Surrogate-model predictions

Ga2O3 (space group C2/m), phosphorus migration by the interstitial mechanism, β-phase, charge -1
functional: surrogate HSE06
hopping barrier for long-range diffusion: 1.04 eV

wurtzite AlN (space group P63mc), manganese substituting for aluminum next to a chlorine interstitial
functional: ML-HSE06
remark: shallow levels aren't counted
energy of the -1/-2 transition above the valence band top: 4.08 eV

rock-salt MgO, Fe on Mg's site next to N on O's site
functional: ML-estimated HSE06
binding energy, neutral complex from neutral partners: 2.44 eV

4H-SiC, complex of a single Sn atom replacing Si and an interstitial Cl atom at nearest-neighbour separation
functional: ML-estimated HSE06
defect-pair binding energy for Sn_Si(0) + Cl_i(+1) → Sn_Si–Cl_i(+1): -0.07 eV

quartz-type GeO2, interstitial F atom in the first coordination shell of substitutional Y on the Ge site
functional: ML-estimated HSE06
binding energy of the pair in charge state -2: 0.11 eV

HfO2 (space group Pca21), nearest-neighbor pair of an extra, interstitial K atom and Al in place of one Hf atom
functional: ML-predicted HSE06
binding energy (positive if they attract) (Al_Hf(-1) + K_i(-1) → Al_Hf–K_i(-2)): 0.46 eV

sapphire (Al2O3), C_i-Ni_i complex
functional: ML-estimated HSE06
neutral binding energy: 1.6 eV

BN (space group P63/mmc), interstitial Co atom with charge +3, hexagonal
functional: ML-predicted HSE06
migration barrier: 0.74 eV

crystalline InGaZnO4, with Ga and Zn ordered in rows, nearest-neighbor pair of the gallium vacancy and potassium in place of one gallium atom
functional: estimated HSE06
binding energy (positive if they attract) (K_Ga(-1) + v_Ga(0) → K_Ga–v_Ga(-1)): 2.15 eV

zinc-blende GaAs, 1NN complex of a single Na atom replacing Ga with B at a site normally held by Ga
functional: ML-estimated HSE06
remark: shallow levels aren't counted
0/-1 transition level relative to the CBM (downward): 1.22 eV

monoclinic ZrO2 (space group P21/c), W on the Zr sublattice as a nearest neighbour of Mg at a site normally held by Zr
functional: surrogate HSE06
charge-conserving binding energy for Mg_Zr(-2) + W_Zr(0) → Mg_Zr–W_Zr(-2): 0.13 eV

HfZrO4 (space group Pc), Fe on Zr's site next to Ga on Hf's site, an ordered alloy
functional: ML-estimated HSE06
binding energy of the neutral pair: 0.45 eV

wurtzite GaN, Mg on Ga's site next to Sr on Ga's site
functional: estimated HSE06
energy gain upon Mg_Ga(0) + Sr_Ga(+1) → Mg_Ga–Sr_Ga(+1): 0.71 eV

α-quartz SiO2, Mg_Si-V_Si pair
functional: estimated HSE06
remark: shallow levels aren't counted
transition level for -2/-4 relative to the VBM: 5.88 eV

orthorhombic Si2N2O, La_Si-P_Si pair
functional: ML-estimated HSE06
binding energy (positive if they attract) (La_Si(+1) + P_Si(+1) → La_Si–P_Si(+2)): 0.1 eV

diamond cubic Si, interstitial fluorine adjacent to interstitial vanadium
functional: ML-estimated HSE06
binding energy of the complex (positive if bound) for Fermi level at the valence band maximum: -0.01 eV